# Output of a DFT surrogate for possibly hypothetical materials (not calculations)

Compound; Space group; System; Theory; Remark; Result
tetragonal BaS3; P-421m; Cl-for-S substitution (ClS); ML-r2SCAN+rVV10 with HSE06 band edges; further charges may be stable; (+/0) defect level above the top of the valence band 0.60 eV
rhombohedral ordered BeSe0.25S0.75; R3m; -; ML-r²SCAN; -; electron effective mass 0.42 m0
triclinic C26H34N2O4; P-1; -; ML-HSE06; -; estimated band-gap energy 4.25 eV
SrBaSnO4; Imma; at 300 K; ML-r2SCAN+U; -; lattice thermal conductivity κ_pure of isotopically pure material 3.5 W/m-K
Rh(001) deposited on 4H-type SiC(11−20); -; -; ML-r2SCAN+rVV10 with HSE06 band edges; -; Φ_Bn 1.79 eV
orthorhombic WMnFeB4; Cmm2; -; ML-r²SCAN; -; rigidity modulus 189 GPa
cubic Li3LaN2; Ia-3; S-for-N substitution (SN); ML-r2SCAN with HSE06 band edges; further charges may be stable; (+/0) defect level above the top of the valence band 2.46 eV
trigonal HfSc4C4; P3m1; -; ML-r²SCAN; -; orientation-averaged linear expansion coefficient α(300 K) 6.6 ×10⁻⁶ K⁻¹
monoclinic Ti6BN3(10-2); P21/m; -; ML-PBEsol; -; E_surf 2.23 J m⁻²
orthorhombic KLa2F7; Cmmm; -; ML-r²SCAN; -; electron effective mass 16.6 m0
SrMgCdCu2; P63/m; -; ML-r²SCAN; without LO-TO splitting; ω_max(Γ) 233 cm^-1
Ni2P; I4/mmm; (301) surface; ML-r²SCAN; -; work function 4.95 eV
Ti10Al18Fe5Cu3; Cmmm; -; ML-r2SCAN, quasi-harmonic to first order; -; r2SCAN-calculated average linear thermal expansivity at T = 300 K 9.8 ×10⁻⁶ K⁻¹
CoGe2F11; Ibam; -; ML-r2SCAN+U; -; m_h* 17.0 m0
RuAl(111) contact on SnF4(001); -; -; ML-r2SCAN+rVV10 with HSE06 band edges; this method failed a lab check; Φ_Bn 0.00 eV
Pm-3m TmTl(100) on P-4m2 InGaAs2(001) [zincblende (100)]; -; -; ML-r2SCAN+rVV10 with HSE06 band edges; "this method failed a lab check; 4f levels left out"; Φ_Bn -0.04 eV